According to ML-r²SCAN on a learned potential's paths, magnesium hopping between interstitial positions in magnesium silicon phosphide (space group I4̄2d) (ion charge: 2, path: the easiest) has a diffusion energy barrier of 0.3 eV.
At the ML-HSE06 on a learned potential's paths level, calcium hopping between interstitial positions in Ba₂CaWN₄ (space group Fddd) (ion charge: 2, path: the easiest) shows a diffusion energy barrier of 0.7 eV.
According to ML-HSE06 on a learned potential's paths, sulfur hopping between interstitial positions in ordered ZnTe₀.₇₅S₀.₂₅ (space group P4̄3m) (path: the easiest) has a diffusion energy barrier of 0.7 eV.
According to ML-r²SCAN on a learned potential's paths, zirconium hopping between interstitial positions in Tb₄Hf₃Zr₂Sc₃ (space group R3m) (path: the easiest) has a diffusion energy barrier of 0.5 eV.
At the ML-r²SCAN on a learned potential's paths level, thorium vacancy (V_Th) diffusion in Mg₆ThO₈ (space group P4/nmm) (ion charge: 3, path: the easiest) shows a diffusion energy barrier of 3.0 eV.
According to ML-r²SCAN on a learned potential's paths, oxygen vacancy (V_O) diffusion in boron oxide (space group P6₁) (ion charge: -2, path: the easiest) has a diffusion energy barrier of 1.6 eV.
At the ML-r²SCAN+rVV10 on a learned potential's paths level, Br migration by the vacancy mechanism in GeBr2 (space group Pnma) (charge: -1, path: the easiest) shows a diffusion energy barrier of 0.4 eV.
At the ML-r²SCAN on a learned potential's paths level, indium vacancy (V_In) diffusion in InAl₂As₃ (space group Cmc2₁) (ion charge: 3, path: the easiest) shows a diffusion energy barrier of 1.5 eV.
According to ML-r²SCAN on a learned potential's paths, silicon vacancy (v_Si) diffusion in Nb₂V₃Si (space group P6₃/mmc) (path: the easiest) has a diffusion energy barrier of 1.8 eV.
At the ML-r²SCAN on a learned potential's paths level, oxygen vacancy (V_O) diffusion in distrontium cuprate (space group Immm) (ion charge: -2, path: the easiest) shows a diffusion energy barrier of 1.2 eV.
At the ML-r²SCAN on a learned potential's paths level, magnesium hopping between interstitial positions in Mg₂GaSi₅GeC₄N₅ (space group I4̄) (ion charge: 2, path: the easiest) shows a diffusion energy barrier of 1.1 eV.
At the ML-HSE06 on a learned potential's paths level, S migration by the vacancy mechanism in CaAg2SeS (space group Cmce) (charge: -2, path: the easiest) shows a diffusion energy barrier of 0.9 eV.